Machine-learning estimates, not calculations

ML-estimated r2SCAN+rVV10 gives P6_3/mmc Co (0001)/C2/m In2Ge2O7 (110) (remark: this method failed a lab check: work of separation) a work of separation of 1.58 J/m².
ML-estimated r2SCAN+rVV10 predicts that I4/mmm TaNi2 (001)/I4/mmm Y2BiO2 (103) has a work of separation of 2.39 J/m².
ML-estimated r2SCAN+rVV10 predicts that Pm-3m HoMg (100)/I4/mmm TiAl3 (001) has a work of separation of 2.84 J/m².
ML-estimated r2SCAN+rVV10 gives Fdd2 Y3Ge5(010) on R-3c Ti2O3(11-20) a work of separation of 1.32 J/m².
ML-estimated r2SCAN+rVV10 predicts that P-3m1 HfSe2 (0001)/P4_2/mnm ZnF2 (100) has a work of separation of 0.24 J/m².
ML-estimated r2SCAN+rVV10 predicts that Pm-3m K3AuO(110) on P4/mmm K2PdCl4(100) has a work of separation of 0.62 J/m².
ML-estimated r2SCAN+rVV10 predicts that P-62m TaN(10-11) on Fd-3m YPt2(110) has a work of separation of 2.95 J/m².
ML-estimated r2SCAN+rVV10 gives Pm-3m NbIr3 (110)/Pnma PrScO3 (100) (remark: this method failed a lab check: work of separation) a work of separation of 2.52 J/m².
ML-estimated r2SCAN+rVV10 gives Pnma SrZrO3 (101)/F-43m SiGe (110) a work of separation of 1.17 J/m².
ML-estimated r2SCAN+rVV10 gives Pm-3m HoHg(100) on Fm-3m HfN(100) a work of separation of 2.41 J/m².
ML-estimated r2SCAN+rVV10 gives Bi(0001) on WB(110) (α-MoB structure) (remark: this method has passed no lab check, and failed one on pairs that react) a work of separation of 1.02 J/m².
ML-estimated r2SCAN+rVV10 gives Sb (0001) on top of thortveitite-structured Y2Si2O7 (111) (remark: this method failed a lab check: a work of adhesion's change between two substrates) a work of separation of 0.35 J/m².